Estimates for ideal, clean interfaces

Fm-3m YP(100) on R-3m CdCl2(0001) by ML-r2SCAN+rVV10 (remark: this method failed a lab check: work of separation) -> W_sep 0.32 J m⁻²
Ba(110)/BeO(11−20) stack by ML-r2SCAN+rVV10 (remark: this method failed a lab check: a work of adhesion's change between two substrates) -> W_sep 0.53 J m⁻²
Pm-3m ZrRh3(111) on an I4/mmm NbGa3(101) substrate by ML-r2SCAN+rVV10 -> W_sep 4.05 J m⁻²
P63/mmc Ti(0001) on a P63/mmc WB2(10-12) substrate by ML-r2SCAN+rVV10 -> W_sep 5.98 J m⁻²
Pm-3m HoTl(100) on a Pa-3 RuSe2(100) substrate by ML-r2SCAN+rVV10 (remark: this method failed a lab check: work of separation) -> W_sep 3 J m⁻²
I4/mcm TiSb2(112) on Pm-3m Pd3Sn(111) by ML-r2SCAN+rVV10 -> W_sep 2.23 J m⁻²
Pnma ScAlO3(001) on a P-62m CaAgAs(10-10) substrate by ML-r2SCAN+rVV10 -> W_sep 1.08 J m⁻²
Y(0001)/NbB(111) stack by ML-r2SCAN+rVV10 (remark: this method has passed no lab check, and failed one on pairs that react) -> W_sep 3.27 J m⁻²
R-3 Mo3Te4(01-12) on a Pmn21 AgCd2GaS4(100) substrate by ML-r2SCAN+rVV10 (remark: this method failed a lab check: work of separation) -> W_sep 0.37 J m⁻²
P6/mmm LaCu2(10-11) on a Fm-3m Ni(111) substrate by ML-r2SCAN+rVV10 -> W_sep 3.39 J m⁻²
P63/mmc MnTe(10-12) on a Pnma BaBr2(001) substrate by ML-r2SCAN+rVV10 -> W_sep 0.47 J m⁻²
P42/mnm V8N(100) on a P63/mcm Zr5Al3C(10-10) substrate by ML-r2SCAN+rVV10 -> W_sep 4.2 J m⁻²
C2/m Ta2Te3(20-1) on an I4/mmm Na2HgO2(001) substrate by ML-r2SCAN+rVV10 (remark: this method failed a lab check: work of separation) -> W_sep 0.26 J m⁻²
Pm-3m TaIr3(100) on Fd-3m YPt2(100) by ML-r2SCAN+rVV10 -> W_sep 4.72 J m⁻²
P-3m1 Sb2Te(0001) on a P-3m1 CaCd2As2(0001) substrate by ML-r2SCAN+rVV10 (remark: this method failed a lab check: work of separation) -> W_sep 0.6 J m⁻²
Pm-3m Ni3Si(100) on a Fm-3m ZrC(100) substrate by ML-r2SCAN+rVV10 -> W_sep 3.63 J m⁻²
P63/mmc RhTe(10-10) on Pm-3m AuZn(111) by ML-r2SCAN+rVV10 -> W_sep 1.5 J m⁻²
I4/mmm Y2BiO2(103) on R32 Ni3S2(01-12) by ML-r2SCAN+rVV10 -> W_sep 1.68 J m⁻²
Fm-3m Pd(111) on a Pnma AlO2H(100) substrate by ML-r2SCAN+rVV10 (remark: this method failed a lab check: work of separation) -> W_sep 0.58 J m⁻²
P63/mcm Hf5Si3(0001) on a R-3m CdCl2(0001) substrate by ML-r2SCAN+rVV10 (remark: this method failed a lab check: work of separation) -> W_sep 1.51 J m⁻²
Fm-3m Al(110) on an I-43d Y2C3(100) substrate by ML-r2SCAN+rVV10 -> W_sep 1.87 J m⁻²
I-42d CuAlTe2(001) on a Fd-3m ZnFe2O4(100) substrate by ML-r2SCAN+rVV10 -> W_sep 2.12 J m⁻²
P63/mmc PtSb(10-11) on a Fd-3m ScNi2(110) substrate by ML-r2SCAN+rVV10 -> W_sep 3.44 J m⁻²
I4/mmm Rb2HgO2(101) on a P-3m1 SnS2(0001) substrate by ML-r2SCAN+rVV10 -> W_sep 0.22 J m⁻²
Fm-3m Rh(111) on a Pm-3n Mo3Si(111) substrate by ML-r2SCAN+rVV10 -> W_sep 5.21 J m⁻²
I4/mmm In(101) on an Im-3m Cr(111) substrate by ML-r2SCAN+rVV10 -> W_sep 2.58 J m⁻²
Pm-3m TmIn3(111) on P42/mnm MgSb2O6(001) by ML-r2SCAN+rVV10 (remark: this method failed a lab check: work of separation) -> W_sep 3 J m⁻²
I-42d CuInSe2(101) on a P2/c ScNbO4(010) substrate by ML-r2SCAN+rVV10 -> W_sep 0.46 J m⁻²
Pm-3m NbRh3(111) on a Fm-3m Co2MnGa(100) substrate by ML-r2SCAN+rVV10 -> W_sep 4.98 J m⁻²
P4/mmm MnPd(001) on a P-3m1 Sc2C(0001) substrate by ML-r2SCAN+rVV10 -> W_sep 2.98 J m⁻²
Cmcm NiB(010) on a P42/mnm Ti2N(111) substrate by ML-r2SCAN+rVV10 -> W_sep 3.84 J m⁻²
C2/m NbTe2(20-1) on P4/mmm PdHg(110) by ML-r2SCAN+rVV10 -> W_sep 0.91 J m⁻²